Estimates, from a fitted model

compound | ML-estimated energy gap [eV]
MnZnN₂ = 1.25
Si₀.₀₂₆Ge₀.₉₆₆Sn₀.₀₀₇₅Al₀.₀₀₀₅ = 0.71
Ba₃As₂S₈ = 2.44
Ag₂ZnGeS₂Se₂ = 2.04
Na₀.₈Li₀.₂InTe₂O₆ = 4.05
AuDy₂Cu₃S₅ (Cmcm) = 1.89
CsKLaTbS₄ = 3.58
Bi1.6Ga0.4O3 = 2.87